Rough figures, taken from calculations and perturbed at random.

The approximate HSE06 functional places the metastable acceptor ionization energy (0/−1) for V_Ga–V_As in zinc-blende GaAs at about 1.27 eV.
The predicted grain-boundary segregation free energy ΔG_seg for Pt dissolved in Co at 900 K, using approximate r2SCAN, is -0.78 eV.
Checked the approximate HSE06 metastable donor ionization energy (+1/0) for V_Ti–F_O in rutile TiO2 (#136) (remark: sensitive to the host's soft mode; the host may rearrange around F_O–v_Ti(+1); the host may rearrange around F_O–v_Ti(0); F_O–v_Ti can rearrange into a lower defect) and got about 1.7 eV.
Entry for Sr(001) on Y-ended YB2(0001) (aluminium diboride structure): approximate r2SCAN+rVV10 work of separation = about 1.5 J/m^2.
Note on SrFI on WSe2 (remark: this method failed a lab check: barrier for holes): VBO (bottom layer relative to the top layer) with approximate r2SCAN+rVV10 with HSE06 band edges is 1.62 eV.
With the approximate r2SCAN+rVV10 with HSE06 band edges functional, the electron Schottky barrier for a NbAs(001) contact to CaMnO3(010) (remark: this method failed a lab check: a barrier's change between two metals on one substrate) works out to about -0.28 eV.
For C_Al–C_Al in corundum (Al2O3), we find the approximate PBE0 binding energy of the complex ((C_Al–C_Al) (q = -2) formed from C_Al (q = -1) + C_Al (q = -1), energy released on pairing) to be about 5.16 eV.
The approximate r2SCAN value of the relative energy of an interstitial in the bulk of Si0.5Ge0.5 (main interface site as zero) for an interstitial F atom at the Si0.5Ge0.5-on-Ge(001) interface (1.55×10¹⁴ atoms/cm²) (remark: the alloy is an ordered stand-in) is 0.15 eV.
In the approximate r2SCAN (Ansatz, unrelaxed, spin orbit: False) description of B for Si in the film (site 1, with 3 Hf and 3 Si as neighbours) at a contact of amorphous Hf0.50Si0.50 on Si, sample 4, the ΔE_seg (bulk reference) is about -0.7 eV.
For the ΔE_seg per defect of a Σ27(115) copper grain boundary with oxygen replacing the host atom at the spacious site in a cell enlarged by a factor of 3, approximate r2SCAN (Ansatz, on a learned potential's structure, coarse mesh) yields 0.03 eV.
Checked the approximate HSE06 metastable E_CBM - E(+2/+1) for the V_N defect in beta-Si3N4 and got 5.80 eV.
Result for Be on B's site next to S on N's site in BN (F-43m), approximate HSE06 level, binding energy of the complex (neutral defects, energy released on pairing): 6.6 eV.
Modelling Cl_C–As_Si in 4H-SiC (remark: As_Si–Cl_C(+4) may not be converged) with approximate r2SCAN, one finds that the E(d = 3.61 Å) − E(nearest pair) for q = +4 (lowest found) is about -1.0 eV.
